Calculated results with some random noise added

crystal, symmetry, system, method, remark, result
Ru, P63/mmc, "W migration by the vacancy mechanism, hcp, on Ru's site, paired with a vacancy of Ru", approximate r²SCAN, -, 3D migration barrier 2.59 eV
AlAs, F-43m, "Co migration by the interstitial mechanism, zinc-blende, charge +1, unpaired electrons: 2", approximate r²SCAN, -, 3D migration barrier 0.69 eV
bulk 2H-tungsten diselenide, P6_3/mmc, "interstitial calcium diffusion, q=+2", approximate HSE06, "r2SCAN's barrier changed by -0.26 eV from the smaller supercell to the larger, so it may not be converged in the cell's size", migration energy barrier Em parallel to the (0 0 1) plane 1.53 eV
zinc-blende ZnS, F-43m, "interstitial molybdenum diffusion, q=+3, unpaired electrons: 3", approximate HSE06, -, 3D migration barrier 1.39 eV